A fitted model's guesses for known or invented materials (not calculations)

Formula & Method & Remark & Electron injection barrier [eV] \\
\hline
PtTe₂ (0001) on top of Ca₃PN (100), coincidence cell 3 & ML-r2SCAN+rVV10 with HSE06 band edges & this method failed a lab check & 1.44 \\
P63/mmc Co(0001) on I-42m Cu2CdGeTe4(001) & ML-r2SCAN+rVV10 with HSE06 band edges & this method failed a lab check & 0.23 \\
Pd₃S (001) on top of Bi₂OS₂ (001) & ML-r2SCAN+rVV10 with HSE06 band edges & this method failed a lab check & -0.10 \\
NiSb₂ (010) on top of CaAgAs (101̄0) & ML-r2SCAN+rVV10 with HSE06 band edges & this method failed a lab check & 0.19 \\
SrMg (100) on top of LaSF (001) & ML-r2SCAN+rVV10 with HSE06 band edges & this method failed a lab check & -0.39 \\
cubic NbN (100) on top of ZnSnP₂ (101) & ML-r2SCAN+rVV10 with HSE06 band edges & this method failed a lab check & 1.01 \\
Fm-3m LaBi(100) on P3121 Te(10-10) & ML-r2SCAN+rVV10 with HSE06 band edges & this method failed a lab check & 0.29 \\
Y₃Ge₅ (010) on top of BAs (111)B, coincidence cell 2 & ML-r2SCAN+rVV10 with HSE06 band edges & this method failed a lab check & 1.42 \\
TaN (101̄0) [P6̄2m] on top of ScAl₃N₄ (010) [wurtzite (11-20)] & ML-r2SCAN+rVV10 with HSE06 band edges & this method failed a lab check & 2.16 \\
Pm-3m ScAl3(110) on Pnma CaZrO3(100) & ML-r2SCAN+rVV10 with HSE06 band edges & this method failed a lab check & 1.14 \\
TiRu (110) on top of BeS (110) & ML-r2SCAN+rVV10 with HSE06 band edges & this method failed a lab check & 1.24 \\
Mo₂N (001) on top of BaO₂ (001) & ML-r2SCAN+rVV10 with HSE06 band edges & this method failed a lab check & 2.62 \\